| Compound | Symmetry | System | Method | Remark | Result |
|---|---|---|---|---|---|
| AlO6Ra2Ru | Fm-3m | - | ML-r2SCAN and HSE06 | - | ion-clamped dielectric constant 5.53 |
| AsCdGeP | I212121 | - | ML-r²SCAN | without LO-TO splitting | ω_max(Γ) 350 1/cm |
| solid solution of aluminum in ruthenium at a temperature of 900 K | - | - | ML-r²SCAN | - | free energy of grain boundary segregation -0.36 eV |
| Ti8O13 | R-3 | - | ML-r2SCAN, quasi-harmonic to first order | - | average linear CTE at 300 K (r2SCAN) 6.9 ppm/°C |
| Br4Cl3La3S | P3m1 | - | ML-r2SCAN+rVV10 | - | CBM effective mass 13.5 m_0 |
| silica | Pbcn | N-on-O substitution | ML-r2SCAN with HSE06 band edges | further charges may be stable | trap level E_t − E_v (+/0) 1.38 eV |
| Y3Ag3HfTe8 | R-3m | Ag migration by the vacancy mechanism, charge: 2, path: the easiest | ML-r2SCAN on a learned potential's paths | - | migration energy barrier 0.66 eV |
| HfAlB2 | Pnma | - | ML-r²SCAN | - | incompressibility 189 GPa |
| Bi3F22K4ScTl3 | P3 | S-on-F substitution | ML-HSE06 | further charges may be stable | acceptor ionization energy (0/-) 1.73 eV |
| melt-quenched amorphous SiAsTe (atomic ratio Si:As:Te = 18:21:61) | - | - | ML-r2SCAN+D3 | a learned potential made the glass | formation energy E_f 0.06 eV atom⁻¹ |
| LuRh3Se | Pm-3m | (310)-oriented surface | ML-r²SCAN | - | surface energy 1.12 J m-2 |
| germanium selenide | Pnma | Ge diffusion via vacancies, ion charge: 2, path: the easiest | ML-r2SCAN+rVV10 on a learned potential's paths | - | migration energy barrier 0.90 eV |
| PdTa3 | Pm-3n | (310)-oriented surface | ML-r²SCAN | - | workfunction 4.13 eV |
| YF3(111) with a Bi(0001) overlayer | - | - | ML-r2SCAN+rVV10 | this method failed a lab check | separation work 0.26 J m-2 |
| B2IrMo2 | P4/mbm | (210)-oriented surface | ML-r²SCAN | - | workfunction 4.84 eV |
| fcc Cu(110) covered by tetragonal Pt2Si(112), lattice match 3 | - | - | ML-r2SCAN+rVV10 | this method failed a lab check | ideal work of separation (W_sep) 3.15 J m-2 |